# Output of a DFT surrogate

[ML-DFT-r2SCAN] Ca49NdPtRh14Sc14 (P-62m): smallest intraband plasma frequency = 1.37 eV
[ML-DFT-r2SCAN] Au6Pt5Zn (Immm): smallest intraband plasma frequency = 5.20 eV